Learned estimates of DFT results for possibly hypothetical materials

ML-r2SCAN run on Pd1 Se8 Si3 Y9 (P21212, No. 18) finished: intraband plasma energy at the r2SCAN level = 1.86 eV
ML-r2SCAN run on amorphous Si-P-Ti (43 at.% P and 12 at.% Ti, balance Si) (remark: a learned potential made the glass) finished: formation energy = -0.14 eV/atom